Compound & Functional & Ideal work of separation (unrelaxed) [J/m^2] \\
\hline
TiC (100)/1L-SnSe$_{2}$ junction & ML-r²SCAN+rVV10 & 0.62 \\
Os (10-10)/1L-GaTe junction & ML-r²SCAN+rVV10 & 1.57 \\
Ag (110)/1L-GaSe junction & ML-r²SCAN+rVV10 & 0.53 \\
PdBi$_{2}$/1L-BiOI junction & ML-r²SCAN+rVV10 & 0.29 \\